Estimated by a model fitted to DFT

surrogate HSE06 gives Fe on In's site next to a vacancy of O in bixbyite In2O3 (Ia-3) a charge-neutral pair binding energy of 1.43 eV. ML-predicted HSE06 predicts that the nearest-neighbour pair of interstitial Co and an interstitial C atom in C (Fd-3m) has a binding energy when E_F lies at the valence band's top of 1.15 eV.